# Neural-network predictions for materials that may not exist (not simulated directly)

ML-r2SCAN run on Zr3V9MoN8 (R3) finished: interband ε2 (1 eV) = 41.1
ML-r2SCAN run on Ba2Ti6AuZn (C2/m) finished: interband ε2 (0.75 eV) = 40.5